{"formula": "tetragonal InGaAs₂ (100) [zincblende (110)]/monoclinic BiSe₂ (100) interface", "xc": "ML-r2SCAN+rVV10 with HSE06 band edges", "valence offset (film less substrate) [eV]": 0.2}
{"formula": "P42/mnm TiO2(110) on Fm-3m Li2O(111)", "xc": "ML-r2SCAN+rVV10 with HSE06 band edges", "valence offset (film less substrate) [eV]": -1.7}
{"formula": "cubic InP (110)/4H SiC (0001)A interface", "xc": "ML-r2SCAN+rVV10 with HSE06 band edges", "valence offset (film less substrate) [eV]": 0.7}
{"formula": "half-Heusler ZrCoBi (110)/hexagonal CaIn₂P₂ (0001) interface", "xc": "ML-r2SCAN+rVV10 with HSE06 band edges", "valence offset (film less substrate) [eV]": -0.6}
{"formula": "cubic GaP (100)/tetragonal Ba₂ZrO₄ (001) interface", "xc": "ML-r2SCAN+rVV10 with HSE06 band edges", "valence offset (film less substrate) [eV]": 2.7}
{"formula": "monoclinic PbTi₃O₇ (100)/rhombohedral NiBr₂ (0001) interface", "xc": "ML-r2SCAN+rVV10 with HSE06 band edges", "valence offset (film less substrate) [eV]": 1.2}
{"formula": "ε-ZnO₂H₂ (101)/orthorhombic PdP₂O₆ (210) interface", "xc": "ML-r2SCAN+rVV10 with HSE06 band edges", "valence offset (film less substrate) [eV]": -0.6}
{"formula": "M'-GdTaO₄ (001)/rhombohedral InSe (0001) interface", "xc": "ML-r2SCAN+rVV10 with HSE06 band edges", "remark": "4f levels left out", "valence offset (film less substrate) [eV]": -2.6}
{"formula": "cubic BaF₂ (110)/orthorhombic CaH₂ (001) interface, lattice match 2", "xc": "ML-r2SCAN+rVV10 with HSE06 band edges", "valence offset (film less substrate) [eV]": -4.5}
{"formula": "monoclinic HfO₂ (101̄)/zinc-blende AlSb (110) interface", "xc": "ML-r2SCAN+rVV10 with HSE06 band edges", "valence offset (film less substrate) [eV]": -3.7}
{"formula": "rhombohedral PrAlO₃ (101̄4)/orthorhombic SrHfO₃ (010) interface, lattice match 2", "xc": "ML-r2SCAN+rVV10 with HSE06 band edges", "remark": "4f levels left out", "valence offset (film less substrate) [eV]": -0.2}
{"formula": "cubic C (111)/tetragonal CuGaS₂ (110) interface", "xc": "ML-r2SCAN+rVV10 with HSE06 band edges", "valence offset (film less substrate) [eV]": -0.1}
{"formula": "cubic CuI (110)/orthorhombic ZnGeN₂ (010) interface", "xc": "ML-r2SCAN+rVV10 with HSE06 band edges", "valence offset (film less substrate) [eV]": 1.4}
{"formula": "X₁-La₂SiO₅ (010)/rock-salt NaI (110) interface", "xc": "ML-r2SCAN+rVV10 with HSE06 band edges", "valence offset (film less substrate) [eV]": -1.1}
{"formula": "P-43m Cu3VSe4(110) on R-3m Bi2Se3(0001), fit 2", "xc": "ML-r2SCAN+rVV10 with HSE06 band edges", "valence offset (film less substrate) [eV]": 0.8}
{"formula": "cubic CsF (100)/cubic Si (110) interface", "xc": "ML-r2SCAN+rVV10 with HSE06 band edges", "valence offset (film less substrate) [eV]": -3.2}
{"formula": "cubic SrSe (100)/tetragonal PtO₂ (100) interface", "xc": "ML-r2SCAN+rVV10 with HSE06 band edges", "valence offset (film less substrate) [eV]": 0.6}
{"formula": "tetragonal GeO₂ (100)/orthorhombic Ca₃AsN (110) interface", "xc": "ML-r2SCAN+rVV10 with HSE06 band edges", "valence offset (film less substrate) [eV]": -3.9}
{"formula": "F-43m ZnSe(110) on Fd-3m Y2Ti2O7(110)", "xc": "ML-r2SCAN+rVV10 with HSE06 band edges", "valence offset (film less substrate) [eV]": 2.2}
{"formula": "orthorhombic LiC (101)/rhombohedral AgInO₂ (011̄2) interface", "xc": "ML-r2SCAN+rVV10 with HSE06 band edges", "valence offset (film less substrate) [eV]": -1.3}
{"formula": "cubic Rb₂S (111)/cubic Ca₃SnO (100) interface", "xc": "ML-r2SCAN+rVV10 with HSE06 band edges", "valence offset (film less substrate) [eV]": -3.5}
{"formula": "F-43m BN(110) on F-43m CuI(100)", "xc": "ML-r2SCAN+rVV10 with HSE06 band edges", "valence offset (film less substrate) [eV]": -2.9}
{"formula": "monoclinic Ba₂ZnO₃ (001)/TiO₂ (112) [I4₁/amd] interface", "xc": "ML-r2SCAN+rVV10 with HSE06 band edges", "valence offset (film less substrate) [eV]": 0.8}
{"formula": "P2/c NiWO4(120) on P2/c InTaO4(010)", "xc": "ML-r2SCAN+rVV10 with HSE06 band edges", "valence offset (film less substrate) [eV]": 0.7}
{"formula": "cubic BaSe (100)/orthorhombic ZnSiN₂ (010) interface", "xc": "ML-r2SCAN+rVV10 with HSE06 band edges", "valence offset (film less substrate) [eV]": 0.9}
{"formula": "cubic LiBr (100)/tetragonal SnO₂ (100) interface", "xc": "ML-r2SCAN+rVV10 with HSE06 band edges", "valence offset (film less substrate) [eV]": 1.8}
{"formula": "tetragonal Li₂CN₂ (101)/tetragonal AlInAs₂ (100) [zincblende (110)] interface", "xc": "ML-r2SCAN+rVV10 with HSE06 band edges", "valence offset (film less substrate) [eV]": -1.7}
{"formula": "anti-bixbyite Mg₃P₂ (100)/rhombohedral KNdTe₂ (0001) interface", "xc": "ML-r2SCAN+rVV10 with HSE06 band edges", "remark": "4f levels left out", "valence offset (film less substrate) [eV]": -0.4}
{"formula": "rhombohedral NaYS₂ (101̄4)/SrY₂Nb₂O₉ (100) [Cmc2₁] interface", "xc": "ML-r2SCAN+rVV10 with HSE06 band edges", "valence offset (film less substrate) [eV]": 1.8}
{"formula": "F-43m ErAuSn(110) on Pnma YScO3(100)", "xc": "ML-r2SCAN+rVV10 with HSE06 band edges", "remark": "4f levels left out", "valence offset (film less substrate) [eV]": 4.1}
{"formula": "F-43m CdS(110) on Pnma SrZnO2(101)", "xc": "ML-r2SCAN+rVV10 with HSE06 band edges", "valence offset (film less substrate) [eV]": 0.3}
{"formula": "cubic MgSe (100)/monoclinic LuNbO₄ (110) interface", "xc": "ML-r2SCAN+rVV10 with HSE06 band edges", "valence offset (film less substrate) [eV]": 2.5}